Calculated results with some random noise added

With approximate HSE06, we obtain for the B_Si–V_Si complex carrying total charge 0 in SiC (4H, unpaired electrons: 1) a migration energy (within the (0 0 1) plane) of 6.78 eV.